Calculated results with some random noise added

4H-SiC in P63mc, P occupying one Si site immediately neighbouring P at a site normally held by Si / approximate HSE06 / energy released by the reaction P_Si(+1) + P_Si(+1) → P_Si–P_Si(+2): -0.91 eV